Estimated by a model fitted to DFT

Task: estimate the surrogate r²SCAN+rVV10 result for a tetragonal GeO2(110)/cubic ZnRh2O4(110) junction.
Answer: W_sep 1.93 J/m²

Task: estimate the surrogate r²SCAN+rVV10 result for a hexagonal Nb4AlC3(0001)/trigonal CaMg2N2(10-11) junction (remark: this method failed a lab check: work of separation).
Answer: W_sep 1.3 J/m²